Values estimated by a neural network for known or invented materials (not first-principles results)

[ML-r2SCAN+U+rVV10] MoSc₂O₆(100) slab in Pbcm: valence band maximum below the vacuum level = 7.58 eV
[ML-r2SCAN+rVV10] BaHgSiS4 in Ama2 (remark: without LO-TO splitting): highest phonon wavenumber at q = 0 (without LO–TO splitting) = 559 1/cm
[ML-r2SCAN+rVV10] amorphous La75Zr25 oxynitride with 5% N (remark: a learned potential made the glass): E = 87 GPa
[ML-r2SCAN] LuMgZnCd2CuS6 in Cc: estimated Eg = 1.47 eV
[ML-r2SCAN, quasi-harmonic to first order] Cu₃Zn₂Ga in P3m1: r2SCAN-calculated average linear thermal expansivity at T = 300 K = 19.4 ppm/K
[ML-r2SCAN] Li2MnTe2 in R3m: estimated Eg = 2.04 eV
[ML-r2SCAN] TbNp3Bi9P3Pd5 in P-1 (remark: 4f levels left out): estimated Eg = 0.00 eV
[ML-r2SCAN] VTi₄In₅ in P4/mmm: ΔEf = -0.23 eV per atom
[ML-r2SCAN with HSE06's shift] melt-quenched amorphous Al₂₃.₉Ti₁₀.₆La₃.₄O₆₂.₁ (remark: a learned potential made the glass; this method failed a lab check): estimated E_Tauc = 4.44 eV
[ML-r2SCAN+rVV10] TaNi₂(110)/trigonal GeO₂(10-10) interface (remark: this method failed a lab check): separation work = 3.24 J/m2
[ML-r2SCAN] ScP on GaN(10-10): interfacial energy γ = 1.37 J/m2
[ML-r2SCAN+rVV10] Ti(0001)/Y₂Si₂O₇(110) interface (remark: this method failed a lab check): separation work = 1.81 J/m2
[ML-r2SCAN+rVV10, without spin-orbit coupling, averaged at 300 K, over all directions] CsCeCuS₄ in Fmm2: direction-averaged hole mass = 2.43 m_0
[ML-r2SCAN+U] TlFe4TeI8 in Cm: ΔEf = -0.36 eV per atom
[ML-r2SCAN with HSE06 band edges] H-terminated diamond(001) with a Ni₃Sb overlayer (remark: this method failed a lab check): electron injection barrier = 4.91 eV
[ML-r2SCAN+rVV10] Au(001) on Ti5Si3(10−10) (Mn5Si3 structure) (remark: this method failed a lab check): ideal work of separation (W_sep) = 3.34 J/m2